Surrogate-model predictions

| Crystal | Method | Remark | Interfacial work of separation [J m-2] |
|---|---|---|---|
| P63/mmc Pm(0001) on P63/mmc BN(0001) | ML-estimated r2SCAN+rVV10 | this method failed a lab check: work of separation | 0.38 |
| R-3m Bi$_{2}$Se$_{3}$(0001)/I4$_{1}$/a BaWO$_{4}$(101) | ML-estimated r2SCAN+rVV10 | - | 0.26 |
| Fm-3m Ag(100)/P-43m Cu$_{3}$TaSe$_{4}$(100) | ML-estimated r2SCAN+rVV10 | this method failed a lab check: work of separation | 1.01 |
| P-6m2 WC(10-10) on Imm2 Cu2SnTe3(010) | ML-estimated r2SCAN+rVV10 | - | 1.34 |
| Pnma Nb2C(100) on P63/mmc Ti2AlN(0001) | ML-estimated r2SCAN+rVV10 | - | 3.64 |
| Fm-3m NdSe(100)/Pm-3m YMg(100) | ML-estimated r2SCAN+rVV10 | - | 1.28 |
| I-42d AgGaSe$_{2}$(110)/I4/mcm KInTe$_{2}$(110) | ML-estimated r2SCAN+rVV10 | - | 0.78 |
| I4/mmm Hf$_{3}$Te$_{2}$(001)/P6$_{3}$/mmc Tc(10-10) | ML-estimated r2SCAN+rVV10 | - | 1.58 |
| P4$_{2}$/n Hf$_{3}$Ge(100)/Pnma GeSe(001) | ML-estimated r2SCAN+rVV10 | this method failed a lab check: work of separation | 2.75 |
| Pm-3m Ti$_{3}$InN(111)/P6$_{3}$/mmc MoTe$_{2}$(0001) | ML-estimated r2SCAN+rVV10 | this method failed a lab check: work of separation | 1.24 |
| Fm-3m SnF$_{3}$(100)/P4/nmm BaZrN$_{2}$(001) | ML-estimated r2SCAN+rVV10 | - | 0.74 |
| Fd-3m HfW2(111) on Im-3m Fe(111) | ML-estimated r2SCAN+rVV10 | - | 4.68 |
| C2/c Nb$_{2}$O$_{5}$(100)/I-42d AgInSe$_{2}$(101) | ML-estimated r2SCAN+rVV10 | - | 0.41 |
| Cmcm ScGe$_{2}$(021)/R32 Ni$_{3}$S$_{2}$(10-11) | ML-estimated r2SCAN+rVV10 | - | 1.65 |
| I-42m Zr$_{3}$GeO$_{8}$(001)/Pbca HfO$_{2}$(010) | ML-estimated r2SCAN+rVV10 | - | 3.49 |
| Fm-3m NbN(100)/Pm-3m VRh$_{3}$(100) | ML-estimated r2SCAN+rVV10 | - | 3.59 |